These calculated values have been blurred a little, so none is exact.

Approximate hybrid DFT (HSE06) predicts the barrier to migration in the [1 0 0] direction for Zrᵢ diffusion in monoclinic HfO₂ (P2₁/c, net charge +4) to be about 2.21 eV.
In the case of a defect pair of a substitutional tin impurity at the indium site and a substitutional fluorine impurity at the oxygen site in bixbyite In₂O₃, the lowest total energy found for defects 4.01 Å apart minus that of the nearest pair in the +2 charge state from approximate DFT (r2SCAN) is about -0.5 eV.
For a system consisting of a Σ3(112) grain boundary in W with H at interstitial site 1 and Si at the roomy substitutional site, the approximate HSE06 (Ansatz, on a learned potential's structure, coarse mesh) average segregation energy per defect is -0.2 eV.
For reference, the approximate DFT (r2SCAN) lowest total energy found for defects 5.28 Å apart minus that of the nearest pair in the 0 charge state for a defect pair of a substitutional rhenium impurity at the tungsten site and a substitutional phosphorus impurity at the selenium site in 2H-WSe₂ is 0.47 eV.
In approximate DFT (r2SCAN), the segregation energy E_seg from the GaAs interior associated with the Al₀.₅Ga₀.₅As/GaAs(001) heterojunction with an interfacial P_As defect (0.78 × 10¹⁴ atoms per square centimeter) is -0.03 eV.
Evaluating the valence band lineup (BiTeCl measured from PtSSe) for the 2D heterostructure PtSSe/BiTeCl (remark: this method failed a lab check: barrier for holes) with approximate r2SCAN+rVV10 with HSE06 band edges gives about -1.31 eV.
The value we adopt for the approximate hybrid DFT (HSE06) (+4/+2) level's depth below the conduction band minimum of an oxygen divacancy in θ-Al₂O₃ (remark: v_O–v_O(+4) has rearranged away from the named sites; v_O–v_O(+4) may not be converged) is about 3.95 eV.
The approximate hybrid DFT (HSE06) (0/-1) level relative to the valence band maximum for B on C's site next to Ge on Si's site in 4H-SiC (P63mc) is 0.56 eV.
